About these data: all values are estimated by a machine-learned model of the named method and are neither calculated nor measured. Some random noise has been added.

Going by ML-predicted HSE06, the neutral-state binding energy for a pair of adjacent defects in ZnTe comprising interstitial Nb and one C atom in place of a host Te atom should be about 3.6 eV.
Note on a vacant Ti site next to Au at a site normally held by Ti in rutile TiO2: neutral-pair binding energy with ML-predicted HSE06 is 1.1 eV.
System: the H interstitial next to Sc at an interstitial site in bixbyite Sc2O3; functional: ML-predicted HSE06; pair stabilization energy (energy saved by combining two neutral defects into a neutral complex): 1.7 eV.
The defect binding energy (pair and separate parts all uncharged, positive means bound) that ML-predicted HSE06 assigns to the first-neighbour pair formed by the Ga vacancy and Ba occupying one Ga site in Ga2O3 (C2/m) is 3.1 eV.
The predicted defect-defect binding energy for a defect pair in In0.5Ga0.5As, with In and Ga in alternate (001) planes (the real alloy is mostly random) with O substituting for As next to an empty Ga lattice site (remark: all defects neutral), using ML-predicted HSE06, is 1.73 eV.
According to ML-predicted HSE06, the binding energy for an extra Fe atom between lattice sites in the first coordination shell of the Pt_i defect in bixbyite Y2O3 (remark: all defects neutral) equals 0.97 eV.
Note that the ML-predicted HSE06 neutral-pair binding energy (positive when the pair is more stable than its separate neutral parts) for the nearest-neighbour pair of the La monovacancy and Te on the O sublattice in hexagonal La2O3 is 2.44 eV.
Modelling substitutional Bi on the O site next to substitutional P on the O site in SiO2 (P3221) with ML-predicted HSE06, one finds that the defect binding energy (pair and separate parts all uncharged, positive means bound) is 1.6 eV.
Method: ML-predicted HSE06; property: defect binding energy (pair and separate parts all uncharged, positive means bound); structure: a defect pair in rutile GeO2 with a single Ta atom replacing Ge next to Na at an interstitial site; value: 0.96 eV.
Going by ML-predicted HSE06, the neutral complex binding energy for the first-neighbour pair formed by substitutional F on the O site and Fe at a site normally held by Be in wurtzite BeO should be about 1.5 eV.
[ML-predicted HSE06] The neutral binding energy (referenced to the two isolated neutral defects, positive if pairing is favoured) for β-Si3N4 with the Al_i defect sitting right next to substitutional As on the Si site is 4.0 eV.
Within the ML-predicted HSE06 approximation, the pair dissociation energy (energy needed to split the neutral pair into isolated neutral defects) for a single Cl atom replacing As immediately neighbouring one F atom in place of a host As atom in zinc-blende GaAs takes the value about 1.1 eV.
